# Learned estimates of DFT results for possibly hypothetical materials

With ML-DFT (r2SCAN), we obtain for InNb9ZnZr (#123) a plasma energy ħω_p of 4.24 eV. With ML-DFT (r2SCAN), we obtain for Au3Ca2In (#69) a plasma energy ħω_p of 5.01 eV. Calculations on Hf4Mg15Ta3N13 (P-62m) with ML-DFT (r2SCAN) yield a plasma energy ħω_p of 2.67 eV. With ML-DFT (r2SCAN), we obtain for FeSn2Y8 (#12) a plasma energy ħω_p of 1.56 eV. With ML-DFT (r2SCAN), we obtain for MnPd6Cu (Im-3m) a plasma energy ħω_p of 5.24 eV. With ML-DFT (r2SCAN), we obtain for Al2CuLaPd (#129) a plasma energy ħω_p of 4.42 eV. With ML-DFT (r2SCAN), we obtain for Ag6BiMg (#123) a plasma energy ħω_p of 5.89 eV. Calculations on AlMo4Nb5 (#123) with ML-DFT (r2SCAN) yield a plasma energy ħω_p of 4.41 eV. Calculations on B7HfPtTi3 (#164) with ML-DFT (r2SCAN) yield a plasma energy ħω_p of 3.31 eV. Calculations on ordered CuTe0.5Se1.5 (#43) with ML-DFT (r2SCAN) yield a plasma energy ħω_p of 1.69 eV. Calculations on La2MgPd3Zn4 (#115) with ML-DFT (r2SCAN) yield a plasma energy ħω_p of 4.36 eV. With ML-DFT (r2SCAN), we obtain for AuCo3Nb8Ta2 (#143) a plasma energy ħω_p of 2.40 eV.